# Approximate values from a learned model for materials that may not exist (not simulated directly)

amorphous As62Mg38 oxynitride with 20% N was studied in ML-r2SCAN (remark: a learned potential made the glass), where its formation energy equals -1.9 eV/atom. non-crystalline AlSiYOx (Al:Si:Y = 51:29:20) was studied in ML-r2SCAN (remark: a learned potential made the glass), where its formation energy equals -3.2 eV/atom.